S2 Si1 W4 (Cmcm)
functional: ML-r²SCAN
G-modulus: 58 GPa

Ca1 K4 Na1 Ni6 Se12 (P1)
functional: ML-r²SCAN+U
G-modulus: 11.4 GPa

Ag4 Lu3 S8 Sc1 (R-3m)
functional: ML-r²SCAN+rVV10
G-modulus: 19.8 GPa

Co1 In1 Nb1 Ru1 (F-43m)
functional: ML-r²SCAN
G-modulus: 81 GPa

As1 Ba6 Br4 Sc1 Se2 (P1)
functional: ML-r²SCAN+U+rVV10
G-modulus: 15.1 GPa

Ba1 Se1 (F-43m)
functional: ML-r²SCAN+rVV10
G-modulus: 4.14 GPa

Sc2AlInGe3Pt9 (R-3m)
functional: ML-r²SCAN
G-modulus: 61 GPa

CoZrGe4 (P4/mmm)
functional: ML-r²SCAN
G-modulus: 65 GPa